Throughout this document, values are a machine-learned model's estimates of what the named functional would produce, not calculations or measurements. Some random noise has been added.

Q: What is the estimated r2SCAN+rVV10 work of separation for Ir(001) on fluorite-structured CaF2(111) with a sheet density of 3.9e14 C atoms per cm² trapped beneath the film (remark: this method failed a lab check: a work of adhesion's change between two substrates)? A: about 0.37 J m-2.
Turning to the nitrogen-cobalt pair (N_O–Co_Ti) in anatase titanium dioxide (I41/amd, #141), the estimated hybrid DFT (HSE06) E_b (positive = bound) for neutral pair from neutral constituents amounts to 0.0 eV.
The short answer is that the estimated DFT (r2SCAN) best-site segregation energy (interface minus semiconductor interior) for Sb on Si(110) with interstitial Ni at the interface (remark: an idealized interface) is 0.0 eV.
Estimated complex binding energy (neutral defects, positive if bound) for the Cu-H pair (CuGe–HSi) in zinc-blende Si0.5Ge0.5 (an ordered alloy) (estimated hybrid DFT (HSE06)): 1.13 eV.
